Estimates, from a fitted model

# ML-estimated average atomic volume [Å^3]
MgSc0.87Ir1.13O4 11.40
Na3GdF6 13.92
Rb2TiF6 16.41
Ag3P0.3As0.7O4 14.16
CoB4.2Yb0.8IO11 11.63
SnH14V6S2F4 9.81
Li2GdH4ClO4 (P4/nmm) 11.32
MnVAg3CO7 12.83